Machine-learning estimates for real and hypothetical materials (not simulated directly):

ML-r2SCAN+rVV10 with HSE06 band edges run on F-43m CuI(100) grown on Cmcm SnSe(010) finished: valence offset (film less substrate) = -0.11 eV
ML-r2SCAN+rVV10 with HSE06 band edges run on Amm2 BaTiO3(010) on P42/nmc ZrO2(101) finished: valence offset (film less substrate) = 0.18 eV
ML-r2SCAN+rVV10 with HSE06 band edges run on Fm-3m PbTe(100) grown on F-43m NdPdBi(100) (remark: 4f levels left out) finished: valence offset (film less substrate) = -1.09 eV
ML-r2SCAN+rVV10 with HSE06 band edges run on I4/mmm BaO2(001) grown on P31c Si3N4(10-10) finished: valence offset (film less substrate) = -0.24 eV
ML-r2SCAN+rVV10 with HSE06 band edges run on P2_1/c HfO2(10-1) grown on P-4m2 AlGaAs2(100) [zincblende (110)] finished: valence offset (film less substrate) = -3.47 eV
ML-r2SCAN+rVV10 with HSE06 band edges run on Fm-3m YN(100) grown on Fd-3m Si(111), lattice match 2 finished: valence offset (film less substrate) = -0.55 eV
ML-r2SCAN+rVV10 with HSE06 band edges run on C2/c Ba2ZnO3(001) on Pbca PdSe2(001) finished: valence offset (film less substrate) = -1.29 eV
ML-r2SCAN+rVV10 with HSE06 band edges run on F-43m SiC(110) on I-42d ZnSiAs2(110) finished: valence offset (film less substrate) = -1.16 eV
ML-r2SCAN+rVV10 with HSE06 band edges run on F-43m ZnTe(110) grown on R-3c SeO3(11-20) finished: valence offset (film less substrate) = 2.70 eV
ML-r2SCAN+rVV10 with HSE06 band edges run on I4/m Ga2Te5(100) grown on P-3m1 Li2CeP2(0001) finished: valence offset (film less substrate) = -0.89 eV
ML-r2SCAN+rVV10 with HSE06 band edges run on Pm-3m BaSnO3(100) grown on P-3m1 CaCd2Sb2(0001) finished: valence offset (film less substrate) = -2.96 eV
ML-r2SCAN+rVV10 with HSE06 band edges run on Ia-3d Y3Al5O12(110) grown on Cmcm La3TaO7(110) finished: valence offset (film less substrate) = -1.01 eV
ML-r2SCAN+rVV10 with HSE06 band edges run on P2_1/c Ca3WO6(010) grown on Cmce BaGeN2(010) finished: valence offset (film less substrate) = -3.27 eV
ML-r2SCAN+rVV10 with HSE06 band edges run on R3m MoS2(0001) on P63/mmc MgMoN2(0001) finished: valence offset (film less substrate) = -1.06 eV
ML-r2SCAN+rVV10 with HSE06 band edges run on Pm-3m SrZrO3(100) grown on I-42d CuGaS2(101) finished: valence offset (film less substrate) = -1.56 eV
ML-r2SCAN+rVV10 with HSE06 band edges run on P4_12_12 TeO2(100) grown on P4_2/nmc HfO2(001) finished: valence offset (film less substrate) = 1.51 eV